Values estimated by a neural network (not simulated directly).

| Compound | Space group | Case | Method | Remark | Result |
|---|---|---|---|---|---|
| Si0.25Ge0.75/Si0.1875Ge0.75Sn0.0625 on Si0.15625Ge0.84375(001) | - | - | ML-HSE06+SOC | this method failed a lab check | Ev(Si0.25Ge0.75) - Ev(Si0.1875Ge0.75Sn0.0625) -0.18 eV |
| MnCoIr2 | I-4m2 | - | ML-DFT-r2SCAN | - | unscreened plasma frequency 3.84 eV |
| cubic InP (110)/tetragonal CuInS2 (110) stack | - | - | ML-r2SCAN+rVV10 | this method failed a lab check | ideal work of separation (W_sep) 1.32 J/m2 |
| orthorhombic LiLa4CoO8 | Cmmm | - | ML-r2SCAN+U | - | formation energy per atom -3.16 eV per atom |
| orthorhombic Cd3Sn2O7 | Cmc2_1 | 300 K | ML-DFT-r2SCAN | - | isotopically pure lattice thermal conductivity 3.4 W/(m K) |
| TiIr2Be | Fm-3m | - | ML-DFT-r2SCAN | - | unscreened plasma frequency 1.63 eV |
| tetragonal SrTh2Ge2 | P4/mbm | (201) face | ML-DFT-r2SCAN | - | surface energy per unit area 0.99 J/m2 |
| crystalline TaYN2 on amorphous HfO2 with 7 O/nm² between them | - | - | ML-DFT-r2SCAN | a learned potential made the glass; this method failed a lab check | effective work function of the metal on the dielectric 3.93 eV |